Machine-learning estimates, not calculations

{"formula": "cubic LaNi2(110)/cubic ScAl3(111) junction", "xc": "estimated r²SCAN+rVV10", "ideal work of separation (W_sep) [J m-2]": 2.86}
{"formula": "cubic FeCo(110)/hexagonal LaCu2(10-11) junction", "xc": "estimated r²SCAN+rVV10", "ideal work of separation (W_sep) [J m-2]": 3.01}